Estimates, from a fitted model

Columns: ML-estimated band-gap energy [eV]; ML-estimated highest zone-centre phonon frequency [cm⁻¹]; ML-estimated atomic volume [Å³]; ML-estimated Debye temperature [K]
EuHgSiSe4 | 2.2 404 26.9 177
Sn2Se0.2Pd0.8S3 | 1.0 326 22.4 221
Cs0.5Ag0.5BiSeO | 1.1 450 23.6 174
AlRh2SCl3F6 | 2.3 706 16.54 260
Li6Cs3Ca2Mn2As7 | 0.63 383 24.0 238
HoCr0.2Fe0.8O3 | 2.0 684 11.34 472
SmMgHSe2 | 2.0 850 20.3 278
RbCr(SeO3)2 | 3.0 859 15.23 303
Rb2Hg3Pb2S8 | 2.0 360 27.8 145
Li2TeReS6 | 1.5 476 21.1 232
B3ClO4 | 7.6 1633 13.16 446
Pt0.62Pd0.38Se2 | 0.76 235 20.4 206
In3AgS5 | 1.8 346 22.6 225
K2BaNb2O7 | 3.4 795 14.87 408
K4Zn3O5 | 3.3 597 16.63 335
Ge0.7Sn0.3Se2 | 2.1 311 28.1 178